ML-r2SCAN with HSE06 band edges predicts that Li at the Mo position (Li_Mo) in Cu₆GeMoS₈ (F4̄3m) (remark: further charges may be stable) has a (1-/0) defect level above the top of the valence band of 0.66 eV.
ML-r2SCAN+rVV10 gives Ta4NbSe10 (R3m) an estimated band gap of 0.00 eV.
ML-DFT-r2SCAN predicts that MgO-SiO₂-Y₂O₃ glass (molar ratio 54.5:40.8:4.7) (remark: a learned potential made the glass) has a formation energy of -3.03 eV per atom.
ML-DFT-r2SCAN gives 4H-SiC(0001) covered by ErGa₃ an interface energy per unit area of 1.44 J m⁻².
ML-DFT-r2SCAN predicts that CaN₂Ta (R3̄m) has a B0 of 216 GPa.
ML-r2SCAN+rVV10 with HSE06 band edges gives an AuAl₂(111) contact to ZrS₂ monolayer (remark: this method failed a lab check) an n-type Schottky barrier of 0.36 eV.
ML-r2SCAN+rVV10 gives a (011̄1)-oriented BiOSe₂ surface (P3̄m1) a valence band maximum below the vacuum level of 5.09 eV.
ML-DFT-r2SCAN predicts that AlLiO₂ (Fd3̄m) has an electronic contribution to the dielectric constant from r2SCAN of 2.92.
ML-DFT-r2SCAN gives SiO₂-La₂O₃-Ta₂O₅-TiO₂ glass (molar ratio 57.5:17.6:13.1:11.8) (remark: a learned potential made the glass) a formation energy of -3.18 eV per atom.
ML-DFT-r2SCAN gives amorphous Sb20Ge37Te39Se4 (remark: a learned potential made the glass) a static dielectric constant ε0 of 36.5.
ML-r2SCAN+rVV10 gives HfO₂-Al₂O₃-Lu₂O₃ glass (molar ratio 70.1:18.2:11.7) (remark: a learned potential made the glass) a formation energy of -3.62 eV per atom.
ML-r2SCAN+rVV10 gives TlFe3Si15As4 (Amm2) a B0 of 84 GPa.
an ML model of a dielectric-dependent hybrid + SOC predicts that the KTa₀.₂₅Sb₀.₇₅O₃–BaTiO₃ heterointerface grown on GdScO₃(001) (remark: this method failed a lab check) has a valence band discontinuity ΔEv (positive if higher in KTa₀.₂₅Sb₀.₇₅O₃) of -0.81 eV.
ML-r2SCAN+rVV10 predicts that a (001)-oriented As₂CuSr₂ surface (C2/m) has a specific surface energy of 0.76 J m⁻².
ML-r2SCAN with HSE06 band edges gives Sc on α-Ga2O3(0001) (remark: this method failed a lab check) an n-type Schottky barrier of -0.03 eV.
ML-r2SCAN+rVV10 gives ZrTeSe (Immm) an estimated band gap of 0.00 eV.